All values below are estimates from a machine-learned model of what the named method would give, not calculations or measurements. Some random noise has been added.

The entry for the complex formed by silicon-site vanadium and the carbon interstitial in zinc-blende SiGe (an ordered alloy) records the ML-predicted HSE06 hybrid DFT association energy (isolated defects minus complex) for neutral defects as 2.70 eV.
In the case of N on Ge's site next to interstitial Zn in diamond-cubic Ge (Fd-3m), the E_b (neutral defects, isolated defects minus complex) from ML-predicted HSE06 hybrid DFT is 2.4 eV.
For the Cd-Ti pair (Cd_{Ge}–Ti_{Ge}) in Ge, the ML-predicted HSE06 hybrid DFT association energy (isolated defects minus complex) for neutral pair from neutral constituents is 0.6 eV.
This section concerns Ni at an interstitial site added to a dopant-vacancy complex of composition Se2V in diamond-cubic Ge, whose incremental binding energy (separate cluster and interstitial minus the combined complex, all neutral) in ML-predicted HSE06 hybrid DFT is 2.4 eV.
Entry for an extra N atom between lattice sites held at a dopant-vacancy complex of composition Sb2V in diamond-cubic Ge: ML-predicted HSE06 hybrid DFT capture energy (drop in energy on adding one neutral interstitial to the neutral cluster) = 2.22 eV.
For diamond-cubic germanium containing the Mo interstitial attached to a dopant-vacancy complex of composition SeV (remark: all defects neutral), the interstitial trapping energy expected from ML-predicted HSE06 hybrid DFT is 2.7 eV.
We report the ML-predicted HSE06 hybrid DFT complex binding energy (neutral defects, isolated defects minus complex) for a nearest-neighbor Ni_Si–La_Ge pair in zinc-blende SiGe (modeled as an ordered alloy) as 2.07 eV.
The predicted binding energy Eb (neutral pair from neutral constituents, energy cost of separating the pair) for the Al(Ge)-Sc(Ge) associate in zinc-blende Si0.5Ge0.5 (F-43m, ordered alloy structure), using ML-predicted HSE06 hybrid DFT, is 0.47 eV.
